Output of a DFT surrogate (not first-principles results)

Within ML-r2SCAN, a ZrNi$_2$Si$_2$ contact to ZnO(0001) is found to have an interface energy per unit area of -1.57 J m⁻². an Ir$_3$Ag gate on ZrO$_2$ was studied in ML-r2SCAN (remark: a learned potential made the glass), where its unrelaxed W$_{ad}$ equals 1.18 J m⁻². the (110) Na$_2$PtSe$_2$ surface [No. 55] was studied in ML-r2SCAN+rVV10, where its surface formation energy equals 0.51 J m⁻². hexagonal MoP(0001) on top of rhombohedral RbSmS$_2$(10-14) was studied in ML-r2SCAN+rVV10 with HSE06 band edges (remark: this method failed a lab check; 4f levels left out), where its φ$_{Bn}$ equals 0.44 eV. Within ML-r2SCAN, the (110) AgAlCl$_4$ surface [No. 65] is found to have a surface formation energy of 0.08 J m⁻². Within ML-r2SCAN, SeCd$_2$ZnSb$_4$ [No. 4] (temperature: 300) is found to have a κ$_L$ (avg., isotopically pure, 300 K, r2SCAN-BTE) of 2.58 W/m·K. amorphous Ta77Al14Sc9 oxide was studied in ML-r2SCAN+rVV10 (remark: a learned potential made the glass), where its material density equals 6.91 g/cm3. Cd$_{0.375}$Zn$_{0.625}$S/Si, strained to InP (001) was studied in ML-HSE06+SOC (remark: this method failed a lab check), where its barrier height for electrons going from Zn$_{0.625}$Cd$_{0.375}$S to Si equals -0.42 eV. P63/mmc Zr2InN(0001) on P63/mmc AgAlO2(10-10) was studied in ML-r2SCAN+rVV10 with HSE06 band edges (remark: this method failed a lab check), where its φ$_{Bn}$ equals 0.75 eV. Within ML-HSE06, FeRh$_4$S$_8$ [No. 12] is found to have an estimated E$_g$ of 0.00 eV. Within ML-r2SCAN+D3, amorphous Ge$_9$Si$_{12}$Sb$_{21}$Se$_{58}$ (at.%) (remark: a learned potential made the glass) is found to have an estimated gap without tail states of 1.72 eV. MgCu$_4$Sb$_2$ [No. 136] was studied in ML-rev-vdW-DF2, where its estimated E$_g$ equals 0.00 eV. Sr$_4$HfMg$_3$Sb$_8$ [No. 166] was studied in ML-HSE06, where its estimated E$_g$ equals 0.00 eV. LaY$_2$ZnN [No. 12] was studied in ML-r2SCAN, where its B$_0$ equals 70 GPa. PtS2 [P-3m1] (at 300 K) was studied in ML-r2SCAN+rVV10, where its lattice thermal conductivity without isotope scattering equals 97 W/m·K. ZnCr$_2$CdSe$_3$S$_2$ [No. 14] was studied in ML-r2SCAN, where its effective mass of holes equals 1.10 m0.